Machine-learning estimates, not calculations

cuprite copper(I) oxide, migration of the silicon interstitial, net charge 0 / ML-predicted DFT-r2SCAN / migration barrier: 0.65 eV
HfZrO4 (Pc), As migration by the interstitial mechanism, ordered ferroelectric, charge +1 / surrogate DFT-HSE06 / migration barrier: 1.19 eV
bixbyite scandia, migration of the palladium interstitial, net charge 0 / ML-estimated DFT-HSE06 / migration barrier: 0.98 eV
4H-silicon carbide, V_Si-mediated Co_Si diffusion, doubly positive / ML-DFT-r2SCAN / migration barrier: 4.86 eV